Surrogate-model predictions for materials that may not exist (not calculations).

According to ML-r²SCAN with HSE06 band edges, a substitutional Zn impurity at the Sn site in Ba₂Sn (space group Pnma) (remark: further charges may be stable) has a transition level ε(+1/0) measured from the VBM of 0.13 eV.
At the ML-HSE06 hybrid DFT level, a substitutional F impurity at the O site in Ba₄Zr₃O₁₀ (space group I4/mmm) (remark: further charges may be stable) shows a transition level ε(+1/0) measured from the VBM of 4.77 eV.
According to ML-DD-RSH-CAM, the O vacancy in Tl₅La₂Sn₄O₁₃F (space group P2₁/m) (remark: further charges may be stable) has a transition level ε(+1/0) measured from the VBM of 2.08 eV.
According to ML-HSE06 hybrid DFT, a S antisite on the Ac site in NaAcS₂ (space group R3̄m) (remark: further charges may be stable) has a transition level ε(+1/0) measured from the VBM of 1.27 eV.
At the ML-r²SCAN with HSE06 band edges level, a substitutional Si impurity at the Al site in La₃ZnAlS₇ (space group P6₃) (remark: further charges may be stable) shows a transition level ε(+1/0) measured from the VBM of 2.70 eV.
At the ML-DD-RSH-CAM level, F vacancy in Li3Sn2BrF6 (space group R-3c) (remark: further charges may be stable) shows a transition level ε(+1/0) measured from the VBM of 3.85 eV.
At the ML-HSE06 hybrid DFT level, interstitial H in HgZn₂S₃ (space group Fdd2) (remark: further charges may be stable) shows a transition level ε(+1/0) measured from the VBM of 2.04 eV.
At the ML-r²SCAN+rVV10 with HSE06 band edges level, a Be self-interstitial in BeGeSi₂As₂ (space group Cmc2₁) (remark: further charges may be stable) shows a transition level ε(+1/0) measured from the VBM of 0.85 eV.
According to ML-r²SCAN with HSE06 band edges, P vacancy in Sn3P4 (space group P-43m) (remark: further charges may be stable) has a transition level ε(+1/0) measured from the VBM of 0.49 eV.
At the ML-HSE06 hybrid DFT level, interstitial H in Na₄RaSb₂ (space group R3̄m) (remark: further charges may be stable) shows a transition level ε(+1/0) measured from the VBM of 0.61 eV.
According to ML-r²SCAN+rVV10 with HSE06 band edges, a substitutional Dy impurity at the Ge site in ordered GeSe₀.₈₇₅S₀.₁₂₅ (space group P1̄) (remark: further charges may be stable; 4f levels left out) has a transition level ε(+1/0) measured from the VBM of 1.40 eV.
According to ML-HSE06 hybrid DFT, a substitutional Br impurity at the S site in MgBeS₂ (space group I4̄2d) (remark: further charges may be stable) has a transition level ε(+1/0) measured from the VBM of 4.01 eV.
According to ML-HSE06 hybrid DFT, a substitutional vanadium impurity at the Al site in silver aluminate (space group R3̄m) (remark: further charges may be stable) has a transition level ε(+1/0) measured from the VBM of 1.15 eV.
According to ML-r²SCAN with HSE06 band edges, a substitutional Co impurity at the Zn site in ZnP₂S₆ (space group C2/c) (remark: further charges may be stable) has a transition level ε(+1/0) measured from the VBM of 0.27 eV.
According to ML-r²SCAN with HSE06 band edges, Sn vacancy in Ca2Mg2SnSi (space group P4mm) (remark: further charges may be stable) has a transition level ε(+1/0) measured from the VBM of 0.35 eV.
At the ML-DD-RSH-CAM level, V on Mg's site in Mg2NF (space group I41/amd) (remark: further charges may be stable) shows a transition level ε(+1/0) measured from the VBM of 3.22 eV.
At the ML-r²SCAN with HSE06 band edges level, Se on P's site in Li3P7 (space group P212121) (remark: further charges may be stable) shows a transition level ε(+1/0) measured from the VBM of 1.43 eV.
At the ML-r²SCAN with HSE06 band edges level, interstitial H in Nb2Pd3Se8 (space group Pbam) (remark: further charges may be stable) shows a transition level ε(+1/0) measured from the VBM of 0.87 eV.
At the ML-HSE06 hybrid DFT level, a substitutional Li impurity at the Cd site in cadmium tin phosphide (space group I4̄2d) (remark: further charges may be stable) shows a transition level ε(+1/0) measured from the VBM of 0.02 eV.
According to ML-DD-RSH-CAM, Al on Mg's site in BaMg3TiN4 (space group Cm) (remark: further charges may be stable) has a transition level ε(+1/0) measured from the VBM of 3.34 eV.
According to ML-r²SCAN+rVV10 with HSE06 band edges, Zr on La's site in LaMg3Bi3 (space group R-3) (remark: further charges may be stable) has a transition level ε(+1/0) measured from the VBM of 0.49 eV.
According to ML-HSE06 hybrid DFT, interstitial H in YWN₃ (space group C2/c) (remark: further charges may be stable) has a transition level ε(+1/0) measured from the VBM of 2.74 eV.
According to ML-DD-RSH-CAM, the Br vacancy in strontium nitride bromide (space group Fd3̄m) (remark: further charges may be stable) has a transition level ε(+1/0) measured from the VBM of 2.10 eV.
According to ML-HSE06 hybrid DFT, a substitutional Cl impurity at the O site in lanthanum borate (space group P2₁/m) (remark: further charges may be stable) has a transition level ε(+1/0) measured from the VBM of 4.52 eV.
According to ML-r²SCAN+rVV10 with HSE06 band edges, a substitutional Cr impurity at the Ag site in Ag₂Al₂Te₃Se (space group C2) (remark: further charges may be stable) has a transition level ε(+1/0) measured from the VBM of 0.67 eV.
According to ML-r²SCAN with HSE06 band edges, an O self-interstitial in GaSn₂O₃(BO₃) (space group P1̄) (remark: further charges may be stable) has a transition level ε(+1/0) measured from the VBM of 0.59 eV.
According to ML-r²SCAN with HSE06 band edges, a Ga antisite on the N site in Ga₃O₃N (space group R3̄m) (remark: further charges may be stable) has a transition level ε(+1/0) measured from the VBM of 3.08 eV.
At the ML-HSE06 hybrid DFT level, a substitutional Fe impurity at the Pt site in CoPt₃O₈ (space group R3̄m) (remark: further charges may be stable) shows a transition level ε(+1/0) measured from the VBM of 0.22 eV.
According to ML-r²SCAN with HSE06 band edges, a Nb antisite on the Li site in KLi₄NbO₅ (space group P1̄) (remark: further charges may be stable) has a transition level ε(+1/0) measured from the VBM of 4.04 eV.
At the ML-DD-RSH-CAM level, the O vacancy in Na₂ScIO₆ (space group R3) (remark: further charges may be stable) shows a transition level ε(+1/0) measured from the VBM of 3.47 eV.
At the ML-r²SCAN+rVV10 with HSE06 band edges level, a substitutional F impurity at the S site in ordered W₀.₅Mo₀.₅S₂ (space group P6̄m2) (remark: further charges may be stable) shows a transition level ε(+1/0) measured from the VBM of 0.50 eV.
At the ML-r²SCAN+rVV10 with HSE06 band edges level, a vanadium antisite on the Ag site in Ag₃VTe₄ (space group P4̄3m) (remark: further charges may be stable) shows a transition level ε(+1/0) measured from the VBM of 0.36 eV.